Rough figures, taken from calculations and perturbed at random

* monoclinic HfO2, substitutional Sn on the Hf site adjacent to a single F interstitial: approximate HSE06 (remark: Sn_Hf–F_i can rearrange into a lower defect) -1/-3 ionization level above the VBM 4.77 eV
* wurtzite GaN, Li substituting for Ga next to an extra, interstitial H atom: approximate HSE06 energy of the +1/0 transition above the valence band top -0.12 eV
* germanium, nearest-neighbour configuration of substitutional S on the Ge site and the C_Ge substitutional defect: approximate HSE06 neutral-state association energy 1.23 eV
* fluorite CaF2, Cd_Ca–V_Ca complex, q = -2: approximate r2SCAN long-range migration barrier (in all three dimensions) 2.54 eV
* wurtzite ZnO, F on O's site next to Na on Zn's site: approximate HSE06 (remark: a level of Na_Zn may be missing) binding energy with pair and constituents neutral 3.58 eV
* α-Al2O3 in R-3c, Ti-on-Al substitution directly beside Mg occupying one Al site: approximate HSE06 transition level above valence band (-1/-2) 6.43 eV
* sinoite (Si2N2O), O on N's site next to a vacancy of N: approximate HSE06 (remark: v_N can rearrange into a lower defect) binding energy (positive if they attract) (O_N(+1) + v_N(-1) → O_N–v_N(0)) 2.96 eV
* rhombohedral LaAlO3 in R-3c, nearest-neighbor pair of a missing La atom and substitutional F on the O sublattice: approximate HSE06 transition level for -1/-2 relative to the VBM 0.43 eV
* cubic Y2O3, nearest-neighbor pair of a vacant O site and F at an O site: approximate HSE06 binding energy (positive if they attract) (F_O(+1) + v_O(+1) → F_O–v_O(+2)) -0.2 eV
* TiO2, interstitial S carrying total charge +2, anatase: approximate r2SCAN kinetic barrier to long-range diffusion (in all three dimensions) 0.51 eV
* 4H-SiC, complex of As substituting for Si and O on the C site: approximate HSE06 complex binding energy with E_F at the conduction band's bottom 2.41 eV
* β-Si3N4, +1 state of vacancy-assisted As on N sites (with V_N): approximate HSE06 long-range migration barrier (along [0 0 1]) 4.75 eV